Estimates, from a fitted model

ML-estimated band gap [electronvolts]:
Ag<sub>2</sub>SnGa<sub>2</sub>S<sub>6</sub> 2.32
LiMnS<sub>2</sub> 1.41
InAs<sub>0.19</sub>Sb<sub>0.81</sub> 0.12
LaSe<sub>2</sub>Tl 1.88
RbZn<sub>4</sub>Ga<sub>5</sub>S<sub>12</sub> 3.28
K0.2Rb0.8Ti2LaO6 3.42
Ba<sub>3</sub>B<sub>1.78</sub>Sb<sub>0.22</sub>S<sub>6</sub> 2.95
CdLuCuTe<sub>3</sub> 1.17
Cu2Ge0.9Sn0.1S3 1.55
Ge<sub>3</sub>PO<sub>5</sub>F 4.25
TlSCl3 2.78
CsZr0.19Te1.81O6 (space group Fd-3m) 1.97
ZnGa4Sb4Se (space group R3m) 0.91
Zr<sub>0.8</sub>Zn<sub>0.2</sub>Se<sub>2</sub> 0.89
Co<sub>2</sub>GeSe<sub>4</sub> 0.80
Y0.32Ge0.68Te 0.51